a-Hf₀.₅Ba₀.₂₄Si₀.₁₈La₀.₀₈O₁.₅₄₆N₀.₁₁₆ was studied in ML-r²SCAN+rVV10 (remark: a learned potential made the glass), where its Young modulus equals 85 GPa.

BaSnO3/NaSbO3 on LaAl0.75Sc0.25O3(001) was studied in an ML model of a dielectric-dependent hybrid + SOC (remark: this method failed a lab check), where its CBO (NaSbO₃ relative to BaSnO₃) equals -0.6 eV.

Within ML-r²SCAN+rVV10 with HSE06 band edges, Zn(0001)/Ca-terminated CaSnO₃(010) is found to have an electron barrier height of 0.6 eV.

Within ML-r²SCAN+rVV10, amorphous Bi36Se64 (remark: a learned potential made the glass) is found to have a mass density of 6.3 g/cc.